Estimates for ideal, clean interfaces

yttrium disilicide (103) (I4$_1$/amd) grown on vanadium phosphide (10$\bar{1}$0) (P6$_3$/mmc) | ML-r2SCAN+rVV10 | interface separation energy: 1.74 J/m^2
tungsten(111) (Im$\bar{3}$m) grown on SrAg$_5$(10$\bar{1}$0) (P6/mmm) | ML-r2SCAN+rVV10 | interface separation energy: 2.76 J/m^2
P-3m1 PtS2(0001) on R-3m KTbS2(10-11) | ML-r2SCAN+rVV10 | interface separation energy: 0.24 J/m^2
I4/mcm W2B(101) on I4/mmm Gd2BiO2(001) | ML-r2SCAN+rVV10 | interface separation energy: 3.23 J/m^2
iron palladium (101) (P4/mmm) grown on Ti$_2$AlN(0001) (P6$_3$/mmc) | ML-r2SCAN+rVV10 | interface separation energy: 4.83 J/m^2
RbTbS$_2$(10$\bar{1}$4) (R$\bar{3}$m) grown on dicalcium silicate (010) (Pnma) | ML-r2SCAN+rVV10 | interface separation energy: 0.94 J/m^2
cuprous oxide (111) covered by tantalum(110) | ML-r2SCAN+rVV10 (remark: this method failed a lab check: a work of adhesion's change between two substrates) | work of interfacial separation per unit area: 3.61 J/m^2
calcium fluoride (111) (Fm$\bar{3}$m) grown on Na$_2$HgO$_2$(001) (I4/mmm) | ML-r2SCAN+rVV10 | interface separation energy: 0.41 J/m^2
dimolybdenum carbide (111) (Pbcn) grown on indium antimonide (110) (F$\bar{4}$3m) | ML-r2SCAN+rVV10 (remark: this method failed a lab check: work of separation) | interface separation energy: 2.22 J/m^2
tin(101) (I4$_1$/amd) grown on beryllium fluoride (10$\bar{1}$1) (P3$_1$21) | ML-r2SCAN+rVV10 (remark: this method failed a lab check: work of separation) | interface separation energy: 0.44 J/m^2
F-43m CuI(100) on Cmce Bi2TeO6(110) | ML-r2SCAN+rVV10 | interface separation energy: 0.62 J/m^2
Mo$_3$Te$_4$(01$\bar{1}$2) (R$\bar{3}$) grown on potassium hexachlorostannate (110) (Fm$\bar{3}$m) | ML-r2SCAN+rVV10 (remark: this method failed a lab check: work of separation) | interface separation energy: 0.43 J/m^2
Y$_2$BiO$_2$(103) (I4/mmm) grown on LaCuO$_2$(01$\bar{1}$2) (R$\bar{3}$m) | ML-r2SCAN+rVV10 (remark: this method failed a lab check: work of separation) | interface separation energy: 1.1 J/m^2
B-terminated rhenium diboride (0001) covered by scandium(0001) | ML-r2SCAN+rVV10 (remark: this method has passed no lab check, and failed one on pairs that react) | work of interfacial separation per unit area: 5.13 J/m^2
ThIr$_5$(10$\bar{1}$0) (P6/mmm) grown on iron carbide (010) (Pnma) | ML-r2SCAN+rVV10 | interface separation energy: 5.4 J/m^2
tantalum nitride (10$\bar{1}$0) (P$\bar{6}$m2) grown on manganese(II) fluoride (101) (P4$_2$/mnm) | ML-r2SCAN+rVV10 (remark: this method failed a lab check: work of separation) | interface separation energy: 1.08 J/m^2
Pm-3m ZrRh3(100) on Fd-3m YPt2(100) | ML-r2SCAN+rVV10 | interface separation energy: 3.95 J/m^2
Ti$_2$GaN(10$\bar{1}$1) (P6$_3$/mmc) grown on titanium disilicide (021) (Cmcm) | ML-r2SCAN+rVV10 | interface separation energy: 2.58 J/m^2
tantalum(V) nitride (110) covered by Pt$_3$Sn(111) | ML-r2SCAN+rVV10 (remark: this method failed its lab check) | work of interfacial separation per unit area: 1.57 J/m^2
molybdenum(110) (Im$\bar{3}$m) grown on bismuth dioxide (111) (C2/c) | ML-r2SCAN+rVV10 (remark: this method failed a lab check: work of separation) | interface separation energy: 5.69 J/m^2
I-42d CdSnP2(110) on R-3m NaInSe2(11-20) | ML-r2SCAN+rVV10 | interface separation energy: 0.98 J/m^2
zirconium carbide (100) (Fm$\bar{3}$m) grown on Nb$_4$N$_5$(001) (I4/m) | ML-r2SCAN+rVV10 | interface separation energy: 2.32 J/m^2
Pm-3m SmRh(111) on P-6m2 WN(0001) | ML-r2SCAN+rVV10 | interface separation energy: 4.66 J/m^2
copper dialuminide (101) (I4/mcm) grown on yttrium dihydride (110) (Fm$\bar{3}$m) | ML-r2SCAN+rVV10 | interface separation energy: 1.66 J/m^2